Machine-learning estimates, not calculations

According to ML-HSE, a phosphorus–tantalum defect pair (P_Al–Ta_Al) in wurtzite aluminum nitride has a binding energy Eb (P_Al^0 + Ta_Al^+ → (P_Al-Ta_Al)^+, > 0 is attractive) of 1.18 eV.

At the ML-estimated HSE level, an yttrium–chlorine defect pair (Y_Zr–Cl_i) in monoclinic zirconium dioxide (space group P21/c) (remark: shallow levels aren't counted) shows a (−/0) level's depth below the conduction band minimum of 2.63 eV.

According to surrogate HSE, a zirconium–carbon defect pair (Zr_Si–C_i) in β-silicon nitride has a binding energy Eb (Zr_Si^0 + C_i^+ → (Zr_Si-C_i)^+, > 0 is attractive) of 0.64 eV.

At the estimated r²SCAN level, strontium interstitial migration in rock-salt magnesium oxide (q=+2) shows a migration barrier of 1.93 eV.

According to ML-predicted HSE, N on O's site next to Nb on In's site in bixbyite In2O3 (space group Ia-3) (remark: shallow levels aren't counted) has a (+/3+) level relative to the valence band maximum of 0.95 eV.

At the ML-estimated HSE level, As migration by the vacancy mechanism in ZrSiO4 (space group I41/amd) (zircon-type, on O's site, paired with a vacancy of O, charge +1) shows a migration barrier of 2.65 eV.

At the ML-predicted HSE level, an arsenic–scandium defect pair (As_O–Sc_Hf) in ferroelectric orthorhombic hafnia shows a binding energy Eb (As_O^5+ + Sc_Hf^- → (As_O-Sc_Hf)^4+, > 0 is attractive) of 1.66 eV.

At the ML-HSE level, a lanthanum–tungsten defect pair (La_Ge–W_Ge) in rutile germania shows a binding energy Eb (La_Ge^- + W_Ge^+ → (La_Ge-W_Ge)^0, > 0 is attractive) of 0.66 eV.

According to ML-predicted HSE, a carbon–oxygen defect pair (C_Ti–O_Ti) in anatase titanium dioxide (space group I41/amd) has a binding energy Eb (Fermi level at the host's own trapped hole's level, > 0 is attractive) of 1.03 eV.

At the estimated HSE level, a palladium–zinc defect pair (Pd_Si–Zn_Si) in silicon-I shows a binding energy Eb (neutral defects, > 0 is attractive) of 1.97 eV.

According to surrogate HSE, a gallium–niobium defect pair (Ga_Al–Nb_Al) in α-aluminum oxide (space group R-3c) has a binding energy Eb (EF = Ev + Eg/2, > 0 is attractive) of 0.05 eV.

According to ML-HSE, an arsenic–gallium defect pair (As_Ga–Ga_i) in monoclinic gallium(III) oxide (remark: shallow levels aren't counted) has a (3+/5+) level's depth below the conduction band minimum of 2.66 eV.